{"formula": "amorphous Zr43Al40Si17 oxide", "xc": "ML-r2SCAN", "remark": "a learned potential made the glass", "energy of formation [eV atom⁻¹]": -3.21}
{"formula": "amorphous 37.7SiO2-17.5Y2O3-32.5MgO-12.3La2O3 (mol%)", "xc": "ML-r2SCAN", "remark": "a learned potential made the glass", "energy of formation [eV atom⁻¹]": -3.35}
{"formula": "amorphous 68.4SiO2-25.7Al2O3-5.9La2O3 (mol%)", "xc": "ML-r2SCAN", "remark": "a learned potential made the glass", "energy of formation [eV atom⁻¹]": -3.06}
{"formula": "amorphous Mg56As36Y8 oxide", "xc": "ML-r2SCAN", "remark": "a learned potential made the glass", "energy of formation [eV atom⁻¹]": -2.64}